Values estimated by a neural network for real and hypothetical materials.

## CaPd2Mg5 (No. 26)
ML-r2SCAN meta-GGA results
estimated electronic band gap: 0.0 eV

## CrO3 (No. 116)
ML-r2SCAN meta-GGA results
hole mass: 5 mₑ

## Cd4HfN4 (No. 10)
ML-r2SCAN meta-GGA results
shear modulus G: 36 GPa

## body-centered cubic Mo, single niobium impurity atom
ML-r2SCAN meta-GGA results
solution energy relative to the elemental solute: -0.5 eV